Estimated by a model fitted to DFT

crystal & functional & remark & ideal work of separation [J m-2] \\
\hline
Ti$_8$C$_5$ (01$\bar{1}$2) [R$\bar{3}$m] on MoO$_3$ (100) [Pnma] & ML-predicted r2SCAN+rVV10 & this method failed a lab check: work of separation & 2.73 \\
P63/mcm Zr5Si3(10-10) on P-3m1 Ta2C(0001) & ML-predicted r2SCAN+rVV10 & - & 4.72 \\
Im-3m W(110) on I4/mmm SnF4(001) & ML-predicted r2SCAN+rVV10 & this method failed a lab check: work of separation & 0.94 \\
R-3c Ni3C(10-14) on P63mc Ru7B3(11-20) & ML-predicted r2SCAN+rVV10 & - & 4.72 \\
Pt$_2$Si$_3$ (0001) [P6$_3$/mmc] on YB$_4$ (100) [P4/mbm] & ML-predicted r2SCAN+rVV10 & - & 2.95 \\
I4/mmm WSi2(101) on Pm-3m SmRh(111) & ML-predicted r2SCAN+rVV10 & - & 3.71 \\
VH$_2$ (110) [Fm$\bar{3}$m] on MoP (10$\bar{1}$0) [P$\bar{6}$m2] & ML-predicted r2SCAN+rVV10 & - & 2.7 \\
SnF$_4$ (001) [I4/mmm] on NaBr (110) [Fm$\bar{3}$m] & ML-predicted r2SCAN+rVV10 & - & 0.31 \\
PtGe$_2$ (110) [Pnnm] on LaLuO$_3$ (100) [Pnma] & ML-predicted r2SCAN+rVV10 & this method failed a lab check: work of separation & 1.21 \\
Mo$_2$C (010) [Pbcn] on Ti$_5$Al$_2$C$_3$ (0001) [R$\bar{3}$m] & ML-predicted r2SCAN+rVV10 & - & 4.72 \\
Cu$_2$GeTe$_3$ (010) [Imm2] on FePt (100) [P4/mmm] & ML-predicted r2SCAN+rVV10 & - & 2.1 \\
P3121 BeF2(10-11) on Pmn21 AgCd2GaS4(100) & ML-predicted r2SCAN+rVV10 & - & 0.59 \\
ZrB$_2$ (10$\bar{1}$1) [P6/mmm] on Ar (111) [Fm$\bar{3}$m] & ML-predicted r2SCAN+rVV10 & this method failed a lab check: work of separation & 0.25 \\
Fm-3m TiN(100) on Fd-3m LaRu2(100) & ML-predicted r2SCAN+rVV10 & - & 2.25 \\
P63/mmc PdTe(10-11) on P-1 HfZrO4(110) [baddeleyite (110)] & ML-predicted r2SCAN+rVV10 & this method failed a lab check: work of separation & 0.73 \\
P4/mcc TaTe4(110) on I4/mcm TiSb2(101) & ML-predicted r2SCAN+rVV10 & - & 0.92 \\